# Predictions of a model fitted to DFT for materials that may not exist

BaSnO3/KTaO3 on SrTiO3(001)
functional: an ML model of a dielectric-dependent hybrid + SOC
remark: this method failed a lab check
ΔE_c (second layer relative to the first layer): 0.3 eV

PbSnO3/BiGa0.5In0.5O3 on KTaO3(001)
functional: an ML model of a dielectric-dependent hybrid + SOC
remark: this method failed a lab check
ΔE_c (second layer relative to the first layer): 0.7 eV

interface of β-Ga₁.₇₅In₀.₂₅O₃ with β-Ga₁.₅In₀.₅O₃ grown on β-Ga₂O₃(001)
functional: an ML model of a dielectric-dependent hybrid + SOC
remark: this method failed a lab check
ΔE_c (second layer relative to the first layer): -0.2 eV

interface of PbZrO₃ with Ba₀.₅Ca₀.₅Zr₀.₂₅Hf₀.₇₅O₃ grown on BaZrO₃(001)
functional: an ML model of a dielectric-dependent hybrid + SOC
remark: this method failed a lab check
ΔE_c (second layer relative to the first layer): 1.3 eV

CaSnO3/LaSc0.75Y0.25O3 on NdGaO3(001)
functional: an ML model of a dielectric-dependent hybrid + SOC
remark: this method failed a lab check
ΔE_c (second layer relative to the first layer): 2.0 eV

interface of KTaO₃ with Ca₀.₅Pb₀.₅Hf₀.₅Ge₀.₅O₃ grown on SrTiO₃(001)
functional: an ML model of a dielectric-dependent hybrid + SOC
remark: this method failed a lab check
ΔE_c (second layer relative to the first layer): 1.9 eV

interface of KNbO₃ with YIn₀.₅Sc₀.₅O₃ grown on SrHfO₃(001)
functional: an ML model of a dielectric-dependent hybrid + SOC
remark: this method failed a lab check
ΔE_c (second layer relative to the first layer): 3.1 eV

interface of Ca₀.₅Sr₀.₅SnO₃ with SrZrO₃ grown on NdGaO₃(001)
functional: an ML model of a dielectric-dependent hybrid + SOC
remark: this method failed a lab check
ΔE_c (second layer relative to the first layer): 1.2 eV

NaNbO3/LaScO3 on KTaO3(001)
functional: an ML model of a dielectric-dependent hybrid + SOC
remark: this method failed a lab check
ΔE_c (second layer relative to the first layer): 3.0 eV

interface of SrSnO₃ with Ca₀.₅Ba₀.₅HfO₃ grown on PbHfO₃(001)
functional: an ML model of a dielectric-dependent hybrid + SOC
remark: this method failed a lab check
ΔE_c (second layer relative to the first layer): 2.1 eV

interface of β-Ga₀.₇₅Al₁.₂₅O₃ with β-Al₁.₅In₀.₂₅Ga₀.₂₅O₃ grown on β-AlGaO₃(001)
functional: an ML model of a dielectric-dependent hybrid + SOC
remark: this method failed a lab check
ΔE_c (second layer relative to the first layer): -0.3 eV

BiAl0.25Lu0.75O3/Ba0.5Sr0.5ZrO3 on PbHfO3(001)
functional: an ML model of a dielectric-dependent hybrid + SOC
remark: this method failed a lab check
ΔE_c (second layer relative to the first layer): 0.9 eV

interface of β-Ga₀.₅Al₁.₅O₃ with β-In₀.₅Al₁.₅O₃ grown on β-Ga₂O₃(010)
functional: an ML model of a dielectric-dependent hybrid + SOC
remark: this method failed a lab check
ΔE_c (second layer relative to the first layer): -0.7 eV

β-Al0.75Ga1.25O3/β-Al0.25In0.25Ga1.5O3 on β-Al0.5Ga1.5O3(010)
functional: an ML model of a dielectric-dependent hybrid + SOC
remark: this method failed a lab check
ΔE_c (second layer relative to the first layer): -0.8 eV

β-Al0.75In0.5Ga0.75O3/β-Al0.25In0.25Ga1.5O3 on β-Al1.5In0.5O3(−201)
functional: an ML model of a dielectric-dependent hybrid + SOC
remark: this method failed a lab check
ΔE_c (second layer relative to the first layer): -0.1 eV

interface of LaScO₃ with LaY₀.₇₅Al₀.₂₅O₃ grown on PbHfO₃(001)
functional: an ML model of a dielectric-dependent hybrid + SOC
remark: this method failed a lab check
ΔE_c (second layer relative to the first layer): 0.5 eV

β-Al0.5In0.25Ga1.25O3/β-Al1.5In0.25Ga0.25O3 on β-AlIn0.25Ga0.75O3(001)
functional: an ML model of a dielectric-dependent hybrid + SOC
remark: this method failed a lab check
ΔE_c (second layer relative to the first layer): 0.7 eV

interface of KNb₀.₂₅Ta₀.₇₅O₃ with YLuO₃ grown on LaScO₃(001)
functional: an ML model of a dielectric-dependent hybrid + SOC
remark: this method failed a lab check
ΔE_c (second layer relative to the first layer): 3.3 eV

interface of PbTi₀.₅Zr₀.₅O₃ with PbSnO₃ grown on Ba₀.₅Sr₀.₅ZrO₃(001)
functional: an ML model of a dielectric-dependent hybrid + SOC
remark: this method failed a lab check
ΔE_c (second layer relative to the first layer): -0.5 eV

interface of β-Al₀.₅In₀.₂₅Ga₁.₂₅O₃ with β-Ga₁.₅Al₀.₅O₃ grown on β-Al₀.₂₅Ga₁.₇₅O₃(−201)
functional: an ML model of a dielectric-dependent hybrid + SOC
remark: this method failed a lab check
ΔE_c (second layer relative to the first layer): 0.1 eV

interface of LaScO₃ with LaSc₀.₇₅Al₀.₂₅O₃ grown on BaSnO₃(001)
functional: an ML model of a dielectric-dependent hybrid + SOC
remark: this method failed a lab check
ΔE_c (second layer relative to the first layer): 0.1 eV

interface of LaLu₀.₇₅Al₀.₂₅O₃ with KSb₀.₅Ta₀.₅O₃ grown on Sr₀.₅Pb₀.₅Zr₀.₂₅Sn₀.₇₅O₃(001)
functional: an ML model of a dielectric-dependent hybrid + SOC
remark: this method failed a lab check
ΔE_c (second layer relative to the first layer): -2.5 eV

β-Al0.5In0.5GaO3/β-Al0.75In0.25GaO3 on β-Al1.25In0.5Ga0.25O3(−201)
functional: an ML model of a dielectric-dependent hybrid + SOC
remark: this method failed a lab check
ΔE_c (second layer relative to the first layer): 0.4 eV

interface of Pb₀.₅Ba₀.₅ZrO₃ with SrZrO₃ grown on Ba₀.₅Pb₀.₅Hf₀.₇₅Ge₀.₂₅O₃(001)
functional: an ML model of a dielectric-dependent hybrid + SOC
remark: this method failed a lab check
ΔE_c (second layer relative to the first layer): 0.7 eV